F-43m GaSb(100) on Fm-3m Xe(100) | ML-r2SCAN+rVV10 with HSE06 band edges | band offset VBM(GaSb) − VBM(Xe) 3.79 eV
Lu₂NiRhO₆ (P3̄1m) | ML-HSE06 | predicted electronic band gap 0.54 eV
Mg₂AlSn (P2₁/m) | ML-r²SCAN | B0 50.5 GPa
amorphous Ca-B-W-Zr-O (cation ratio Ca:B:W:Zr = 52:31:12:5) | ML-r²SCAN (remark: a learned potential made the glass) | static dielectric constant ε0 10.9
ZrSi₂(021)/tetragonal PbTiO₃(210) interface | ML-r2SCAN+rVV10 with HSE06 band edges (remark: this method failed a lab check) | Schottky barrier to the conduction band 0.47 eV
OsN4H6S4 (C2/m) | ML-r2SCAN+rVV10 | average electron effective mass 2.23 m0
ScGa₃/BAs(001) interface | ML-r²SCAN | γ_int 0.45 J m-2
Li₂Sr₄ZrTcO₆F₆ (I4/mmm) | ML-r2SCAN+rVV10 | shear modulus 70 GPa
Mg₂P₂O₇ (magnesium pyrophosphate) (C2/m), (110) surface plane | ML-RPBE | RPBE adsorption energy of N 2.84 eV
Al0.5Ga0.5Sb/In0.1875Al0.8125P on InP(001) | ML-HSE06+SOC (remark: this method failed a lab check) | band offset CBM(In₀.₁₈₇₅Al₀.₈₁₂₅P) − CBM(Al₀.₅Ga₀.₅Sb) -0.47 eV
Ge₃Se₇ (R3̄m) | ML-r2SCAN+rVV10 | formation enthalpy -0.11 eV atom⁻¹
Ba3La2Sc5Te15Au5 (P21/m), neutral Sc vacancy, Sc-rich | ML-r2SCAN+rVV10 | energy of formation 4.06 eV
CaRuGe₃ (Pm3̄n) | ML-r²SCAN (remark: without LO-TO splitting) | maximum zone-center phonon frequency (no LO-TO splitting) 261 1/cm
amorphous silicon-arsenic-selenium (25 at.% Si, 45 at.% As and 30 at.% Se) | ML-r2SCAN+rVV10 (remark: a learned potential made the glass) | E-modulus 23.6 GPa
Cu₆GeNbS₈ (P6₃mc) | ML-r2SCAN+rVV10 | formation enthalpy -0.51 eV atom⁻¹
crystalline Ti₃AlN₄ on top of amorphous HfO₂, interfacial oxygen 7 nm⁻² | ML-r²SCAN (remark: a learned potential made the glass) | unrelaxed interfacial separation energy per unit area 5.11 J m-2
LaRh₃/BAs(110) interface | ML-r2SCAN with HSE06 band edges (remark: this method failed a lab check) | Schottky barrier to the conduction band 1.53 eV
Zn₀.₈₇₅Cd₀.₁₂₅Se₀.₃₁₂₅Te₀.₆₈₇₅/Cd₀.₃₁₂₅Mg₀.₆₈₇₅Se heterojunction on ZnTe(110) | ML-HSE06+SOC (remark: this method failed a lab check) | band offset VBM(Zn₀.₈₇₅Cd₀.₁₂₅Se₀.₃₁₂₅Te₀.₆₈₇₅) − VBM(Cd₀.₃₁₂₅Mg₀.₆₈₇₅Se) 1.19 eV
Sc2Nb4AgS7 (Cmcm) | ML-r²SCAN | shear modulus 55 GPa
Lu₂V₂Ge₃O₁₂ (I4₁/acd) | ML-r2SCAN+U+rVV10 | shear modulus 81 GPa
PbSe(100) deposited on YIr₂(100) | ML-r2SCAN+rVV10 (remark: this method failed a lab check) | ideal work of separation (W_sep) 2.06 J m-2
SiAs₄Se₈ (F4̄3m), for T = 300 K | ML-r2SCAN+rVV10 | κL (isotopically pure) 0.96 W/mK
CrCo2Ga on SiGe(001) | ML-r²SCAN | γ_int 1.03 J m-2
PbCrO₄ (lead chromate) (I4₁/amd), P_Cr center | an ML model of the study of a defect (r2SCAN, against HSE06's band edges, with one trapped carrier's self-interaction removed) (remark: further charges may be stable) | defect formation energy (DFE) with EF at the center of the band gap, under defect-favoring growth conditions 0.82 eV
Na₃InCl₆ (P3̄1c), (0001) surface plane | ML-r2SCAN+rVV10 | specific surface energy 0.17 J m-2
GaCaMgIn (F-43m) | ML-r²SCAN | predicted electronic band gap 0.00 eV
Ra₃Y₂Cu₂PtO₁₀ (C2/m) | ML-r2SCAN+U and HSE06 | ε(0) 15.0
Hg₂Se₂Br₅ (P3̄1m) | ML-r2SCAN+rVV10 | average electron effective mass 1.10 m0
ScIr on c-BN(110) | ML-r²SCAN | γ_int 2.94 J m-2
P₉H₇NO₄Zn (C2/c) | ML-r2SCAN+rVV10 | shear modulus 8.1 GPa
KLi₂AsS₄ (I4̄2m) | ML-r2SCAN+rVV10 | predicted electronic band gap 2.13 eV
amorphous Al-Si-La-O (cation ratio Al:Si:La = 43:36:21) | ML-r2SCAN+rVV10 (remark: a learned potential made the glass) | E-modulus 90 GPa